Learned estimates of DFT results for materials that may not exist.

[ML-r²SCAN+rVV10] Ba1 Mg1 Pb1 Se3 [I4mm, no. 107]: shear modulus = 20.3 GPa
[ML-DFT-r2SCAN] Er1 Pd3 S4 [Pm-3n, no. 223]: shear modulus = 28.9 GPa
[ML-r²SCAN+rVV10] Ga1 Mg6 Na3 Nb3 Zn1 [Cc, no. 9]: shear modulus = 21.6 GPa
[ML-DFT-r2SCAN] Cl5 K1 Mg1 Na1 Rb1 [P-1, no. 2]: shear modulus = 10.4 GPa
[ML-r²SCAN+rVV10] C26H32N2 [P-1]: shear modulus = 5.0 GPa
[ML-r²SCAN+rVV10] Cs1 Se2 Y1 [P21/c, no. 14]: shear modulus = 15.2 GPa
[ML-r²SCAN+rVV10] La3 P1 Te2 [C2/c, no. 15]: shear modulus = 33.9 GPa
[ML-DFT-r2SCAN] Ca2PtO4 [P-62m]: shear modulus = 59 GPa